Surrogate-model predictions

monoclinic HfO2, K_Hf-C_i pair by ML-HSE06 → complex binding energy for total charge -5 -0.65 eV
hexagonal GaN, extra, interstitial Cr atom beside P at a Ga site by surrogate HSE06 (remark: shallow levels aren't counted) → transition level above valence band (+3/+2) 1.42 eV
4H-SiC in P63mc, Pt on C's site next to Si on C's site by ML-estimated HSE06 → binding energy for Pt_C(0) + Si_C(0) → Pt_C–Si_C(0) 0.4 eV
monoclinic ZrO2, Ba on Zr's site next to In on Zr's site by surrogate HSE06 → complex binding energy for total charge -1 0.82 eV
α-Al2O3 in R-3c, Si occupying one Al site in the first coordination shell of a single Nb atom replacing Al by ML-predicted HSE06 → neutral binding energy 1.48 eV
β-Ga2O3 in C2/m, complex of Nb on the Ga site and S in place of one O atom by ML-HSE06 → neutral binding energy -0.06 eV
Sc2O3 in Ia-3, Sr migration by the vacancy mechanism, bixbyite, on Sc's site, paired with a vacancy of Sc, charge -4 by estimated HSE06 → migration barrier 2.57 eV
silicon, 1NN complex of a vacancy on the Si sublattice with a single Zr atom replacing Si by ML-HSE06 → charge-conserving binding energy for Zr_Si(0) + v_Si(+1) → Zr_Si–v_Si(+1) 1.7 eV
InGaZnO4 in P2/m, Al substituting for Ga directly beside substitutional Be on the Zn site, an ordered alloy by estimated HSE06 (remark: shallow levels aren't counted) → location of ε(+1/0) above the valence band edge 0.31 eV
bulk hexagonal BN, La on the B sublattice and substitutional Cl on the N site side by side by estimated HSE06 → charge-conserving binding energy for Cl_N(-1) + La_B(-1) → Cl_N–La_B(-2) 2.09 eV
MgO in Fm-3m, Ti_Mg with a neighbouring V_Mg, q = -2, rock-salt by estimated HSE06 → migration energy 2.49 eV
GaAs in F-43m, interstitially diffusing O carrying total charge 0, zinc-blende by ML-predicted r2SCAN → migration enthalpy 1.96 eV
bixbyite In2O3, Zn replacing an In atom next to a vacant In site by ML-estimated HSE06 → binding energy (positive if they attract) (between neutral defects) 1.29 eV